Rough figures, taken from calculations and perturbed at random

Within approximate r2SCAN, Be_Sc + V_Sc complex [-4] in Sc2O3 (bixbyite) (remark: The guest and the vacancy have formal charges of one sign, so they may repel, and be kept together only by the definition) is found to have a hopping barrier for long-range diffusion (in all three dimensions) of 2.34 eV.